Estimates, from a fitted model

ML-estimated C_44 [KBr₀.₅₂Cl₀.₄₈] = 6.1 gigapascals
Recall: the ML-estimated elastic stiffness constant C44 of Cu₀.₈₂Au₀.₁₈ is 61 GPa.
The ML-estimated elastic stiffness constant C44 of Ru₅Ge₃ equals 88 GPa.
The tabulated ML-estimated C_44 of AlSi₂ is 39 GPa.